{"formula": "Ge₄RhSi₅Zr₁₁", "sg": "I4/mmm", "xc": "ML-r²SCAN", "bare plasma frequency ω_pl [eV]": 2.2}
{"formula": "HIrSn", "sg": "P-62c", "xc": "ML-r²SCAN", "bare plasma frequency ω_pl [eV]": 3.9}
{"formula": "CuGe₄Hf₃Sc₆Th", "sg": "P4mm", "xc": "ML-r²SCAN", "bare plasma frequency ω_pl [eV]": 2.6}
{"formula": "MgLaAg2", "sg": "Pnma", "xc": "ML-r²SCAN", "bare plasma frequency ω_pl [eV]": 3.0}